| crystal | space group | case | functional | remark | result |
|---|---|---|---|---|---|
| SrRhAl4Ge2 | R-3m | - | ML-LDA | - | incompressibility 82 GPa |
| Pt5Ga3/InAlP2(110) Schottky junction | - | - | ML-r2SCAN with HSE06 band edges | this method failed a lab check | n-type barrier height 1.16 eV |
| Ho2CdSO3 | P-3m1, trigonal | - | ML-r²SCAN | - | electronic dielectric constant 4.87 |
| non-crystalline Si0.43Y0.41Al0.16O1.29N0.28 | - | - | ML-r2SCAN with HSE06's shift | a learned potential made the glass; this method failed a lab check | estimated band gap energy by the Tauc method 5.02 eV |
| CaBi2O5 | P21/c, monoclinic | vacancy on the calcium sublattice, in the growth that favours it most | ML-r2SCAN with HSE06 band edges | further charges may be stable | defect formation enthalpy with the Fermi energy at midgap 2.17 eV |
| CuZn3Ti4N8 | Cm | - | ML-r²SCAN | - | shear modulus μ 66 GPa |
| CaxPb1−xSnO3 (x = 0.5)–KTaO3 heterointerface (substrate: LaScO3(001)) | - | - | an ML model of a dielectric-dependent hybrid with spin–orbit coupling | this method failed a lab check | valence band lineup (first layer measured from the second layer) 0.58 eV |
| non-crystalline Si0.92Al0.08O1.28N0.45 | - | - | ML-HSE06 | a learned potential made the glass | estimated gap with tail states 4.91 eV |